Surrogate-model predictions

Compound	Functional	Remark	Interfacial work of separation [J/m²]
tetragonal BaCu$_{2}$O$_{2}$(101)/tetragonal TlInSe$_{2}$(211)	ML-estimated r2SCAN+rVV10	-	1
L12 VIr$_{3}$(111)/orthorhombic BaSiO$_{3}$(001)	ML-estimated r2SCAN+rVV10	this method failed a lab check: work of separation	1.2
tetragonal V$_{5}$Si$_{3}$(110)/hexagonal CdSe(10-10)	ML-estimated r2SCAN+rVV10	this method failed a lab check: work of separation	1.9
NiAl(110) on a MgSiN$_{2}$(100) substrate	ML-estimated r2SCAN+rVV10	this method failed its lab check	1.8
Im-3m Mo(100) on Fm-3m YH2(110)	ML-estimated r2SCAN+rVV10	-	2.3
orthorhombic PdGe(011)/cubic TmAu(100)	ML-estimated r2SCAN+rVV10	-	3.1
rhombohedral Ni$_{3}$Se$_{2}$(10-11)/rhombohedral PdCoO$_{2}$(0001)	ML-estimated r2SCAN+rVV10	-	3
orthorhombic LaRh(111)/cubic HfRu(110)	ML-estimated r2SCAN+rVV10	-	3.3
hexagonal Ti$_{5}$Si$_{3}$(0001)/tetragonal SrTiN$_{2}$(001)	ML-estimated r2SCAN+rVV10	this method failed a lab check: work of separation	1.8
cubic ZrN(100)/CsCl-type NdHg(110)	ML-estimated r2SCAN+rVV10	-	1.8
Ag(001) on ZrO2(110) (polar orthorhombic hafnia structure)	ML-estimated r2SCAN+rVV10	this method failed a lab check: a work of adhesion's change between two substrates	0.9
orthorhombic PdF$_{4}$(110)/orthorhombic SrZnO$_{2}$(001)	ML-estimated r2SCAN+rVV10	-	2.3
cubic LuMg(110)/cubic Sc$_{3}$InN(110)	ML-estimated r2SCAN+rVV10	-	1.9
B2 PrMg(100)/cubic Cu$_{3}$TaSe$_{4}$(110)	ML-estimated r2SCAN+rVV10	this method failed a lab check: work of separation	2.1
orthorhombic SrRuO$_{3}$(010)/hexagonal LiPd(10-10)	ML-estimated r2SCAN+rVV10	-	3
α-Ti$_{2}$Se(010)/α2-Ti$_{3}$Al(0001)	ML-estimated r2SCAN+rVV10	-	3.3
tetragonal Mn$_{2}$Au(001)/rhombohedral IrF$_{3}$(10-14)	ML-estimated r2SCAN+rVV10	this method failed a lab check: work of separation	3.8
hexagonal AuSn(10-10)/hexagonal Ru(10-10)	ML-estimated r2SCAN+rVV10	-	3.1
cubic MgAg(100)/orthorhombic BaCl$_{2}$(001)	ML-estimated r2SCAN+rVV10	this method failed a lab check: work of separation	0.4
cubic MgAu(110)/cementite-type Cr$_{3}$C(010)	ML-estimated r2SCAN+rVV10	-	3.3
cubic ScSe(100)/cubic Ge(100)	ML-estimated r2SCAN+rVV10	this method failed a lab check: work of separation	1.7
hexagonal PtSn(10-10)/cubic ZnS(100)	ML-estimated r2SCAN+rVV10	this method failed a lab check: work of separation	1.2
tetragonal MgSiAs$_{2}$(110)/tetragonal CaO$_{2}$(001)	ML-estimated r2SCAN+rVV10	-	2.2
bcc Ta(110)/cubic PtAl(111)	ML-estimated r2SCAN+rVV10	-	4.4
hexagonal La(0001)/orthorhombic ZnGeN$_{2}$(100)	ML-estimated r2SCAN+rVV10	this method failed a lab check: work of separation	2.9
hexagonal CrSb(10-10)/bcc Mo(100)	ML-estimated r2SCAN+rVV10	-	3.6
hexagonal Hf(0001)/hexagonal AlB$_{2}$(10-11)	ML-estimated r2SCAN+rVV10	-	4.5
monoclinic Te$_{2}$O$_{5}$(001)/hexagonal MoS$_{2}$(0001)	ML-estimated r2SCAN+rVV10	-	0.2
Pnma Ir2Si(010) on Pm-3m TbMg(100)	ML-estimated r2SCAN+rVV10	-	3.9
tetragonal MoSi$_{2}$(101)/trigonal Ge$_{2}$As$_{2}$Te$_{5}$(0001)	ML-estimated r2SCAN+rVV10	this method failed a lab check: work of separation	1.1
orthorhombic PtSi(100)/rhombohedral CaCN$_{2}$(11-20)	ML-estimated r2SCAN+rVV10	this method failed a lab check: work of separation	1.4
Pnna SnWO4(010) on R-3m SrCN2(01-12)	ML-estimated r2SCAN+rVV10	-	0.3